* orthorhombic Sc2Ni2Ge in Cmmm, #65: ML-r2SCAN meta-GGA estimated band-gap energy 0.00 eV
* melt-quenched amorphous Ge22As16Se62: ML-r²SCAN+rVV10 (remark: a learned potential made the glass) Young's modulus 15.3 GPa
* BaSnZrTiO6 in Imm2, (211) surface: ML-r2SCAN meta-GGA surface energy per unit area 0.91 J/m2
* rhombohedral Sc3InO6 in R-3, #148: ML-r²SCAN+rVV10 estimated band-gap energy 4.65 eV
* melt-quenched amorphous 69WO3·22SiO2·9ZrO2: ML-r²SCAN with HSE06's shift (remark: a learned potential made the glass; this method failed a lab check) estimated band gap energy by the Tauc method 4.15 eV
* monolayer SnO supported on Ir(111): ML-r²SCAN+rVV10 with HSE06 band edges (remark: this method failed a lab check) n-type Schottky barrier height 1.73 eV
* SrxCa1−xSnO3 (x = 0.5)/PbSnO3 interface, (001) orientation, at the in-plane lattice constant of SrHf0.5Sn0.5O3: an ML model of a dielectric-dependent hybrid + spin-orbit coupling (remark: this method failed a lab check) valence band step from the second layer to the first layer -1.23 eV
* ZrTe(10-10) [P-6m2]/Mg3P2(110) [Ia-3] interface: ML-r²SCAN+rVV10 (remark: this method failed a lab check) interface separation energy 0.49 J/m2